Estimated by a model fitted to DFT

| formula | space group | system | method | result |
|---|---|---|---|---|
| GaP | F-43m | N atom at an interstitial site carrying total charge +1, zinc-blende | estimated r2SCAN | migration barrier 1.46 eV |
| La2O3 | P-3m1 | vacancy-mediated Cl diffusion, hexagonal, on O's site, paired with a vacancy of O, charge +3 | ML-r2SCAN | rate-limiting migration barrier 1.39 eV |
| wurtzite BeO | - | P_O–V_O complex with charge +1 | surrogate r2SCAN | migration barrier 3.04 eV |
| ZrO2 | P21/c | +1 state of vacancy-mediated Ga_O (V_O partner), monoclinic | estimated HSE06 | long-range migration barrier 2.76 eV |
| CoSi2 | Fm-3m | Mo on the Si site paired with a Si vacancy, fluorite-type | surrogate r2SCAN | hopping barrier for long-range diffusion 2.07 eV |
| bulk 2H-MoS2 | - | interstitial Te in the 0 charge state | ML-HSE06 | migration enthalpy 1.07 eV |
| CdTe | F-43m | W(i) in the 0 charge state, zinc-blende | surrogate HSE06 | energy barrier for diffusion (excluding formation) 1.06 eV |
| GaN | P63mc | Se on N moving with a neighbouring V_N with charge +2, wurtzite | ML-predicted r2SCAN | migration enthalpy 4.18 eV |